Ti2AlC deposited on O-terminated diamond(110) / ML-r2SCAN with HSE06 band edges (remark: this method failed a lab check) / hole barrier 2.01 eV
orthorhombic ZnBeO2 (Pmn2_1, no. 31) / ML-r2SCAN+rVV10 / elastic constant (C12) 120 GPa
triclinic C16H13NHf3S (P-1, no. 2) / ML-r2SCAN+rVV10 / cohesive energy 5.57 eV/atom
Ba2LaIn3 (Imm2) / ML-r2SCAN+rVV10 / sunlight absorbed by an opaque piece 44.9 %
monoclinic RbMnP (P2, no. 3) / ML-r2SCAN meta-GGA / lead of parallel spins over the best other order -386 meV per magnetic atom
Tb2Re4SiGe3 (Cm) / ML-r2SCAN meta-GGA / states at Fermi level 0.392 per eV per atom
Os(0001) on Ti-ended Ti5Si3(0001) (Mn5Si3 structure) / ML-r2SCAN+rVV10 / spacing 1.62 Å
Sc5Ru19P12 (P4/nmm) / ML-r2SCAN meta-GGA / least unscreened plasma energy over polarisations 1.51 eV
LaY4Si3AgGe (P63mc) / ML-r2SCAN meta-GGA / interband ε2 (1.5 eV) 22.5
tetragonal BaPdAgSi2 (I-4m2, no. 119) / ML-r2SCAN meta-GGA / Young's modulus 99 GPa
tetragonal Ca2Au6As5 (I4/mmm, no. 139) / ML-r2SCAN meta-GGA / sunlight absorbed by an opaque piece 46.1 %
Ag2InAlSe4 (Pmn21), at 300 K / ML-r2SCAN+rVV10 / lattice thermal diffusivity 0.357 mm²/s
Sn3GeS8 (P2/m) / ML-r2SCAN meta-GGA / r2SCAN gap without the coupling 1.26 eV
YCuS2(001) with a KErS2(10-11) overlayer / ML-r2SCAN+rVV10 with HSE06 band edges (remark: 4f levels left out) / conduction offset (film less substrate) 0.40 eV
Cs2GeSb4 (C2/m), (11-1) surface / ML-r2SCAN+rVV10 / estimated gap at face 0.76 eV
orthorhombic Au5Cu (Cmmm, no. 65) / ML-r2SCAN meta-GGA / mean interband ε2 from 800 to 2500 nm 9.8